These calculated values have been blurred a little, so none is exact

compound; space group; system; theory; remark; result
HfZrO4; Pc; N_O substitution paired with a Ti atom occupying a Hf site, an ordered alloy; approximate HSE06; -; binding energy when E_F lies at mid-gap 0.42 eV
4H-SiC; P63mc; nearest-neighbor pair of the carbon vacancy and arsenic at a silicon site; approximate HSE06; -; reaction energy gain for As_Si(+1) + v_C(0) → As_Si–v_C(+1) 1.42 eV
wurtzite AlN; -; nearest-neighbour configuration of Li substituting for Al and one Li atom in place of a host Al atom; approximate HSE06; Li_Al–Li_Al can rearrange into a lower defect; energy gain upon Li_Al(-1) + Li_Al(-1) → Li_Al–Li_Al(-2) -0.01 eV
bixbyite Y2O3; -; Zr on the Y site beside F on the O site; approximate HSE06; -; fixed-charge binding energy for F_O(0) + Zr_Y(+1) → F_O–Zr_Y(+1) -0.2 eV